{"compound": "Hg9Cd3Mg4Se16", "space_group": "#215", "method": "ML-HSE06 with spin-orbit coupling", "predicted electronic band gap [eV]": 0.83}
{"compound": "Cu5Al3LaSr3N10O6(11-20) surface", "space_group": "#160", "method": "ML-DFT-r2SCAN", "surface energy σ [J m-2]": 1.12}
{"compound": "InAu6Sc2", "space_group": "#12", "method": "ML-DFT-r2SCAN", "plasma frequency [eV]": 4.12}
{"compound": "Rh12NiCu3Fe2Mg6", "space_group": "#64", "system": "single Cu ↔ Fe site swap, charge: 0", "method": "ML-DFT-r2SCAN", "formation energy of a close antisite pair [eV]": -0.11}
{"compound": "V16Ti7SiO56", "space_group": "#148", "method": "ML-r²SCAN, quasi-harmonic to first order", "direction-averaged linear expansion coefficient αL(300 K) computed with the r2SCAN functional [×10⁻⁶ K⁻¹]": 8.1}
{"compound": "amorphous SiO2/HfO2 with an oxide layer of 50% B and 50% Mg, at 10.9×10¹⁴ cations/cm²", "method": "ML-DFT-r2SCAN", "remark": "a learned potential made the glass; this method failed a lab check; the HfO2 is largely crystalline", "Vt shift [V]": -0.281}
{"compound": "amorphous Si–Mg–La–O (18.8 at.% Si, 10.3 at.% Mg, 9.2 at.% La and 61.7 at.% O)", "method": "ML-DFT-HSE06", "remark": "a learned potential made the glass", "predicted band gap including tail states [eV]": 5.65}
{"compound": "bilayer TaPtSe5", "method": "ML-r²SCAN+rVV10", "remark": "this method failed a lab check", "W_sep [J m-2]": 0.352}